Estimated by a model fitted to DFT

estimated r²SCAN+rVV10 gives Li3TaO4(001) covered by Al(100) (remark: this method failed a lab check: work of separation) a work of interfacial separation of 0.65 J/m^2.
estimated r²SCAN+rVV10 predicts that ZnP2(001) covered by Dy(10-10) (remark: this method failed a lab check: work of separation) has a work of interfacial separation of 2.28 J/m^2.